Read every value below as a machine-learned estimate of what the stated method would give, not as a calculation or measurement. Some random noise has been added.

Property: separation energy per unit area (after relaxation, impurity kept on the side that minimizes the energy); system: the Ir(001)/Y2O3(110) boundary decorated with 11.4 atoms of H per square nanometre (remark: not checked against measurements); ML-DFT-r2SCAN value: 0.9 J/m2.
For an extra Mo atom between lattice sites located at the SiGe(110)/PtSi boundary (remark: an idealized interface), the segregation energy (energy change on moving the dopant from inside the semiconductor to its most stable interface site) at the ML-DFT-r2SCAN level of theory is -1.63 eV.
As for Sn(100)/HfN(001) with S at a dose of 7.1e14 cm^-2 between film and substrate (remark: this method has passed no lab check, and failed one on pairs that react), the work of separation with ML-r2SCAN+rVV10 comes out at about 0.8 J/m2.
The ML-DFT-HSE06 prediction for the binding energy (positive if they attract) (between neutral defects) of Au on B's site next to Zn on B's site in h-BN (P63/mmc) is 1.1 eV.
